| formula | functional | remark | valence-band offset (KNbO$_3$ minus NaTa$_{0.25}$Sb$_{0.75}$O$_3$) [eV] |
|---|---|---|---|
| junction between KNbO$_3$ and NaTa$_x$Sb$_{1-x}$O$_3$ (x = 0.25), pseudomorphic on KTaO$_3$(001) | an ML model of a dielectric-dependent hybrid+SOC | this method failed a lab check | 0.52 |